ML estimates (not first-principles results).

Calculations on BaCdAgPbF₈ in I4/mcm, No. 140 with ML-r²SCAN shifted to the HSE06 gap yield a refractive index n (λ = 589 nm) of 1.73.
Calculations on C₁₃H₂₀O₃ in P-1, No. 2 with ML-r²SCAN+rVV10 shifted to the HSE06 gap yield a refractive index n (λ = 589 nm) of 1.64.
With ML-r²SCAN shifted to the HSE06 gap, we obtain for Li₄CuP₄PdSe₁₄ in P3m1, No. 156 a refractive index n (λ = 589 nm) of 2.63.
With ML-r²SCAN+U shifted to the HSE06 gap, we obtain for RuInAlF₆ in P312, No. 149 a refractive index n (λ = 589 nm) of 1.67.
With ML-r²SCAN shifted to the HSE06 gap, we obtain for RaMnS₃ in P6₃/mmc, No. 194 a refractive index n (λ = 589 nm) of 3.53.
With ML-r²SCAN shifted to the HSE06 gap, we obtain for Ba6Hf4B4Ru9O44 in P-1 a refractive index n (λ = 589 nm) of 3.00.
Calculations on C10H8Br2O4S in P-1 with ML-r²SCAN+rVV10 shifted to the HSE06 gap yield a refractive index n (λ = 589 nm) of 1.87.
Calculations on LiMnP3O9 in P212121 with ML-r²SCAN+U shifted to the HSE06 gap yield a refractive index n (λ = 589 nm) of 1.61.